We used a machine-learned model to estimate what the named method would give for every value below; these are not calculations or measurements. Some random noise has been added.

Checked the ML-estimated hybrid DFT (HSE06) pairing energy (> 0 is attractive) for neutral pair from neutral constituents for the complex formed by Pt at the Zr position and Pd at the Si position in zircon (ZrSiO4) and got 1.40 eV.
Note on substitutional Be at the plane of contact between Y₅Ge₃ and Ge (111) (remark: an idealized interface): interfacial dopant segregation energy with ML-estimated DFT (r2SCAN) is -1.08 eV.
The pairing energy for neutral pair from neutral constituents (positive = bound) that ML-estimated hybrid DFT (HSE06) assigns to a Ru interstitial complexed with a Na interstitial (Ruᵢ–Naᵢ) in silicon is about 0.9 eV.
For the binding energy (positive if they attract) (between neutral defects) for the (Ni_Zr–Ni_Zr) defect complex in monoclinic ZrO2 (P21/c), the ML-estimated hybrid DFT (HSE06) value is 0.76 eV.
The ML-estimated r2SCAN+rVV10 data give the relaxed separation work for Pd (111) deposited over 3.4e14 atoms/cm² of C on polar orthorhombic hafnia-type ZrO₂ (210) (remark: this method failed a lab check: a work of adhesion's change between two substrates) as 1.4 J/m².
For a single Au interstitial at the buried interface of Ni₃Sn₄ (relaxed from COD 2106093)-covered Si (100) (remark: an idealized interface), the interface segregation energy expected from ML-estimated DFT (r2SCAN) is -2.6 eV.
The predicted binding energy (positive if they attract) (between neutral defects) for P on O's site next to interstitial Zr in HfO2 (Pca21), using ML-estimated hybrid DFT (HSE06), is 4.8 eV.
